Estimated by a model fitted to DFT

Formula	Functional	Remark	Result
Sc (0001) on a Si-ended W₅Si₃ (110) substrate	estimated r2SCAN+rVV10	this method has passed no lab check, and failed one on pairs that react	ideal work of separation (W_sep) 3.55 J m⁻²
δ-NbN (100) deposited on Ti₂GaN (101̄0)	estimated r2SCAN+rVV10	-	separation work 1.37 J m⁻²
CuAu (101) on a Ta₃N₅ (011) substrate	estimated r2SCAN+rVV10	this method failed its lab check	ideal work of separation (W_sep) 1.3 J m⁻²
TmIn₃ (110) deposited on MoP (101̄0)	estimated r2SCAN+rVV10	-	separation work 2.26 J m⁻²
La (001) on a Mo-ended SrMoO₃ (001) substrate	estimated r2SCAN+rVV10	this method has passed no lab check, and failed one on pairs that react	ideal work of separation (W_sep) 2.27 J m⁻²
Pm-3m PdCu3(111) on R-3c LaAlO3(10-11)	estimated r2SCAN+rVV10	this method failed a lab check: work of separation	separation work 1.08 J m⁻²
MnO₂ (110) deposited on CuInS₂ (101)	estimated r2SCAN+rVV10	-	separation work 1.38 J m⁻²
YGe (010) deposited on orthorhombic CsPbBr₃ (010)	estimated r2SCAN+rVV10	this method failed a lab check: work of separation	separation work 1.07 J m⁻²
Ru (0001) deposited on Ir₃Si (101)	estimated r2SCAN+rVV10	-	separation work 5.47 J m⁻²
Tl (0001) on a B-ended ScB₂ (0001) substrate	estimated r2SCAN+rVV10	this method has passed no lab check, and failed one on pairs that react	ideal work of separation (W_sep) 1.96 J m⁻²
HfSi (210) deposited on MoGe₂ (101)	estimated r2SCAN+rVV10	-	separation work 2.85 J m⁻²
FeAl₃Si₂ (001) deposited on Al (110)	estimated r2SCAN+rVV10	-	separation work 2.19 J m⁻²
TiO (201̄) deposited on Pb₂OClF (010)	estimated r2SCAN+rVV10	this method failed a lab check: work of separation	separation work 0.55 J m⁻²
Rb₂Te (111) deposited on B₆P (0001)	estimated r2SCAN+rVV10	-	separation work 0.69 J m⁻²
ScPt (110) deposited on MgTe₂ (110)	estimated r2SCAN+rVV10	this method failed a lab check: work of separation	separation work 1.67 J m⁻²
Nb₃Au (110) deposited on GeSe (001)	estimated r2SCAN+rVV10	this method failed a lab check: work of separation	separation work 3.09 J m⁻²
Pm-3m TbZn(110) on Fm-3m Na2S(111)	estimated r2SCAN+rVV10	this method failed a lab check: work of separation	separation work 0.67 J m⁻²
CaCN₂ (011̄2) deposited on CuPN₂ (110)	estimated r2SCAN+rVV10	-	separation work 0.98 J m⁻²
SrMg (110) deposited on Ti₂AlN (0001)	estimated r2SCAN+rVV10	-	separation work 2.26 J m⁻²
Au (111) deposited on Sm₂O₂S (0001)	estimated r2SCAN+rVV10	this method failed a lab check: work of separation	separation work 0.82 J m⁻²
Nb₅N₆ (0001) deposited on K₂Se (111)	estimated r2SCAN+rVV10	this method failed a lab check: work of separation	separation work 1.83 J m⁻²
Pd (111) on a Li₂O (110) substrate	estimated r2SCAN+rVV10	this method failed a lab check: a work of adhesion's change between two substrates	ideal work of separation (W_sep) 1.39 J m⁻²
cubic ZnS (111)A deposited on HfSe₂ (0001)	estimated r2SCAN+rVV10	-	separation work 0.28 J m⁻²
NiAl (110) on a Pd-ended PdCoO₂ (0001) substrate	estimated r2SCAN+rVV10	this method has passed no lab check, and failed one on pairs that react	ideal work of separation (W_sep) 4.85 J m⁻²